Ba2Sc2Te5 in C2/m, Cr(Sc) defect | an ML model of the study of a defect (r2SCAN+rVV10, against HSE06's band edges) (remark: further charges may be stable) | E_f(defect) at EF = (EV + EC)/2 for the most favorable chemical potentials: 0.53 eV